Estimates from a network trained on simulations:

Al0.3125Ga0.6875As0.125Sb0.875/AlAs0.5Sb0.5 interface, pseudomorphic on InP(001) by ML-HSE06+SOC (remark: this method failed a lab check) -> valence-band offset (Al0.3125Ga0.6875As0.125Sb0.875 minus AlAs0.5Sb0.5) 0.7 eV